* monoclinic Cu<sub>6</sub>Sn<sub>5</sub>(100) with a monoclinic MgWO<sub>4</sub>(110) overlayer: ML-r²SCAN+rVV10 (remark: this method failed a lab check) ideal work of separation (W<sub>sep</sub>) 0.63 J/m²
* cubic GaP(100) with a cubic GeTe(100) overlayer: ML-r²SCAN+rVV10 (remark: this method failed a lab check) ideal work of separation (W<sub>sep</sub>) 1.10 J/m²
* P63/mcm Y5Ge3(10-10) on Ia-3 In2O3(100): ML-r²SCAN+rVV10 (remark: this method failed a lab check) ideal work of separation (W<sub>sep</sub>) 3.94 J/m²
* hexagonal MoSe<sub>2</sub>(0001) with an orthorhombic K<sub>2</sub>PtS<sub>2</sub>(001) overlayer: ML-r²SCAN+rVV10 (remark: this method failed a lab check) ideal work of separation (W<sub>sep</sub>) 0.38 J/m²
* P4/nmm SrTiN2(001) on R-3m Ca2PI(10-14): ML-r²SCAN+rVV10 (remark: this method failed a lab check) ideal work of separation (W<sub>sep</sub>) 0.70 J/m²
* tetragonal BiOCl(001) with a monoclinic NdNbO<sub>4</sub>(22-1) overlayer: ML-r²SCAN+rVV10 (remark: this method failed a lab check) ideal work of separation (W<sub>sep</sub>) 0.62 J/m²
* tetragonal MgSiAs<sub>2</sub>(001) with a cubic ScSe(100) overlayer: ML-r²SCAN+rVV10 (remark: this method failed a lab check) ideal work of separation (W<sub>sep</sub>) 1.14 J/m²
* orthorhombic YF<sub>3</sub>(101) with a cubic Pd<sub>3</sub>Sn(100) overlayer: ML-r²SCAN+rVV10 (remark: this method failed a lab check) ideal work of separation (W<sub>sep</sub>) 0.58 J/m²
* orthorhombic CsPbBr<sub>3</sub>(010) with a cubic NaBr(100) overlayer, coincidence cell 2: ML-r²SCAN+rVV10 (remark: this method failed a lab check) ideal work of separation (W<sub>sep</sub>) 0.32 J/m²
* P42/mnm TaO2(100) on P63/mmc Cr2AlC(0001): ML-r²SCAN+rVV10 (remark: this method failed a lab check) ideal work of separation (W<sub>sep</sub>) 2.96 J/m²
* monoclinic ZrSe<sub>3</sub>(001) with an orthorhombic RuAs<sub>2</sub>(010) overlayer: ML-r²SCAN+rVV10 (remark: this method failed a lab check) ideal work of separation (W<sub>sep</sub>) 0.38 J/m²
* Pmmn Cu3Al(100) on Fm-3m Na2Te(111): ML-r²SCAN+rVV10 (remark: this method failed a lab check) ideal work of separation (W<sub>sep</sub>) 0.50 J/m²
* tetragonal Mo<sub>5</sub>Si<sub>3</sub>(101) with an orthorhombic ZrSi(010) overlayer: ML-r²SCAN+rVV10 (remark: this method failed a lab check) ideal work of separation (W<sub>sep</sub>) 3.74 J/m²
* cubic C(111) with an orthorhombic Bi<sub>2</sub>TeO<sub>6</sub>(110) overlayer, coincidence cell 4: ML-r²SCAN+rVV10 (remark: this method failed a lab check) ideal work of separation (W<sub>sep</sub>) 3.49 J/m²
* cubic La<sub>2</sub>O<sub>3</sub>(110) with a rhombohedral CaSnO<sub>3</sub>(0001) overlayer: ML-r²SCAN+rVV10 (remark: this method failed a lab check) ideal work of separation (W<sub>sep</sub>) 1.48 J/m²
* orthorhombic AlInN<sub>2</sub>(100) [wurtzite (11-20)] with an orthorhombic IrSi(011) overlayer: ML-r²SCAN+rVV10 (remark: this method failed a lab check) ideal work of separation (W<sub>sep</sub>) 2.75 J/m²